Surrogate-model predictions

C49-structured TiSi$_2$ (111) with a Ta (110) overlayer by surrogate r2SCAN+rVV10 (remark: this method has passed no lab check, and failed one on pairs that react) -> work of separation 3.9 J/m²
rhombohedral Al$_4$C$_3$ (0001) on tetragonal FeGa$_3$ (111) by surrogate r2SCAN+rVV10 -> work of separation 1.2 J/m²